Estimated by a model fitted to DFT

## FePd(101) [P4/mmm] deposited on PrOBr(001) [P4/nmm]
ML-r²SCAN+rVV10 results
remark: this method failed a lab check: work of separation
work of separation: 0.5 J m⁻²

## Co(110) [Fm-3m] deposited on ScAlN2(110) [Pmc21] [wurtzite (10-10)]
ML-r²SCAN+rVV10 results
remark: this method failed a lab check: work of separation
work of separation: 2.3 J m⁻²

## CaGeN2(001) [I-42d] deposited on Y3TaO7(010) [C2221]
ML-r²SCAN+rVV10 results
work of separation: 2 J m⁻²

## NiAl(110) [Pm-3m] deposited on RbGeI3(100) [Pm-3m]
ML-r²SCAN+rVV10 results
remark: this method failed a lab check: work of separation
work of separation: 0.5 J m⁻²

## FeB-type HfSi(111) with a V(110) overlayer
ML-r²SCAN+rVV10 results
remark: this method has passed no lab check, and failed one on pairs that react
work of separation: 4.1 J m⁻²

## KI(100) [Fm-3m] deposited on ScNbO4(110) [P2/c]
ML-r²SCAN+rVV10 results
work of separation: 0.3 J m⁻²

## Lu(0001) [P63/mmc] deposited on AlSb(110) [F-43m]
ML-r²SCAN+rVV10 results
remark: this method failed a lab check: work of separation
work of separation: 2.1 J m⁻²

## HfSi(210) [Pnma] deposited on HoMg(100) [Pm-3m]
ML-r²SCAN+rVV10 results
work of separation: 2.5 J m⁻²